Estimates, from a fitted model

For each compound: ML-estimated bandgap [eV]; ML-estimated hardness H [gigapascals]
MgS0.7Se0.3 4.8 2.17
BiI0.1Br0.9 0.31 0.59
Mo0.1W0.9S1.44Se0.56 1.9 5.7
Sn2H3 2.3 1.40
Sr2GdGaTe5 1.2 1.84
Ba0.76Sr1.24ZnWO6 3.6 8.2
Ca0.0321Mg0.9679O 7.6 8.8
K2BaAs2O6 4.7 2.26